Estimates from a network trained on simulations for materials that may not exist:

With ML-r2SCAN with HSE06 band edges, we obtain for ZrCu5 on CdZnTe2(110) (remark: this method failed a lab check) an electron injection barrier of 0.45 eV.
Calculations on the (210) GeRu2O6 surface (Pbcn, orthorhombic) with ML-DFT-r2SCAN yield a surface energy γ of 1.42 J/m^2.
With ML-DFT-r2SCAN, we obtain for Ca3Ru4Al4 (I-43m) an intraband plasma frequency of 1.76 eV.
With ML-DFT-r2SCAN, we obtain for the (01-12) surface of Pr2Ni15 (R-3m) a r²SCAN ΔE_ads(F) of -2.10 eV.
With ML-DFT-HSE06, we obtain for the S_i defect in Ag3VS4 (P-43m, cubic) (remark: further charges may be stable) a trap level Et − Ev (+/0) of 0.01 eV.
Calculations on Pt3Te4 (0001) (R-3m) on top of ZnO (10-10) (P6_3mc) with ML-r2SCAN+rVV10 (remark: this method failed a lab check) yield an interfacial work of separation of 0.62 J/m^2.
Calculations on Ga9Ge53Sb12Se26 glass with ML-r2SCAN+rVV10 (remark: a learned potential made the glass) yield an E of 52.4 GPa.
With ML-DFT-r2SCAN, we obtain for a WSb gate on a-Al2O3 (remark: a learned potential made the glass) an unrelaxed Wad of 0.21 J/m^2.
Calculations on Pd7CuSb2 (I4/mmm, tetragonal) with ML-DFT-r2SCAN yield an E_form of -0.31 eV atom⁻¹.
Calculations on Ti4Ge3Si (P2_1/m, monoclinic) with ML-DFT-r2SCAN yield an electron-phonon resistivity at 300 K of 30.5 micro-ohm cm.
With ML-DFT-r2SCAN, we obtain for the (100) CsAgHfO3 surface (P2_1/m, monoclinic) an ionization potential (IP) of 2.54 eV.
With ML-DFT-r2SCAN, we obtain for the (20-1) F2MgSe3 surface (C2/m, monoclinic) a surface energy γ of 0.19 J/m^2.
Calculations on Sr2Ca2TmH4IrO10 (P-4m2, tetragonal) with ML-DFT-r2SCAN (remark: without LO-TO splitting) yield a top zone-centre optical mode of 3131 cm⁻¹.
With ML-DFT-r2SCAN, we obtain for SnF4 (Fdd2, orthorhombic) a shear modulus G of 23.7 GPa.
Calculations on the (011) YAgS2 surface (P2_1/c, monoclinic) with ML-DFT-r2SCAN yield a surface energy γ of 0.59 J/m^2.
Calculations on Si0.6La0.29Al0.11OxNy glass (N/(N+O) = 0.09) with ML-DFT-HSE06 (remark: a learned potential made the glass) yield an estimated bandgap energy with band tails included of 4.97 eV.
Calculations on MgAgAu4Zn2 (R-3m) with ML-DFT-r2SCAN yield a B0 of 119 GPa.
Calculations on NaYO2 (R-3m, rhombohedral) with ML-DFT-r2SCAN yield a direction-averaged phonon thermal conductivity of the isotopically pure crystal at 300 K from the Boltzmann transport equation with r2SCAN of 8.3 W/m·K.
Calculations on amorphous Mo49B29Si22 oxynitride with 50% N with ML-r2SCAN+rVV10 (remark: a learned potential made the glass) yield an E of 119 GPa.
Calculations on Ge/In0.125Ga0.875As on Ge(001) with ML-HSE06 with spin–orbit coupling (remark: this method failed a lab check) yield a VBO (Ge relative to In0.125Ga0.875As) of 0.50 eV.
Calculations on GaB (C2/m) with ML-DFT-r2SCAN yield an electron-phonon resistivity at 300 K of 8.0 micro-ohm cm.
With ML-DFT-HSE06, we obtain for NaMgVO4 (Cmcm, orthorhombic) an E_form of -2.54 eV atom⁻¹.
Calculations on the LiTl (100) (Pm-3m)/AgAlSe2 (110) (I-42d) contact with ML-r2SCAN+rVV10 with HSE06 band edges (remark: this method failed a lab check) yield an electron injection barrier of 0.48 eV.
With ML-DFT-PBEsol, we obtain for the (111) Ca3SrSi2 surface (P2_1/m, monoclinic) a surface energy γ of 0.73 J/m^2.
Calculations on MgAg3Au4 (I4/mmm) with ML-DFT-r2SCAN yield an E_form of -0.21 eV atom⁻¹.
With ML-DFT-HSE06, we obtain for K2HgMnCl6 (Fm-3m, cubic) an estimated energy gap of 1.62 eV.
With ML-DFT-r2SCAN, we obtain for Na4MgCl3F9 (P-1, triclinic) a hole mass of 9.6 mₑ.
Calculations on amorphous SiO2/HfO2 with a mixed-oxide dipole layer (75% Al, 25% Mg) with ML-DFT-r2SCAN (remark: a learned potential made the glass; this method failed a lab check; the HfO2 is largely crystalline) yield a shift in threshold voltage of 0.013 V.
With ML-r2SCAN+rVV10 with HSE06 band edges, we obtain for the N_Te defect in ScBiTe3 (Pnma, orthorhombic) (remark: further charges may be stable) a trap level Et − Ev (0/-) of 0.02 eV.
Calculations on Ca2Hf3Zr4Ni12Sb12 (P-1, triclinic) with an ML model of an optimally tuned hybrid with spin-orbit coupling yield an estimated energy gap of 0.52 eV.
With ML-DFT-r2SCAN, we obtain for Y2O3-ZnO-WO3 glass (44.9 mol% Y2O3 and 8.7 mol% WO3, balance ZnO) (remark: a learned potential made the glass) a static dielectric constant of 18.2.
With ML-r2SCAN+D3, we obtain for Ga36Ge20Se44 glass (remark: a learned potential made the glass) a form. energy of -0.42 eV atom⁻¹.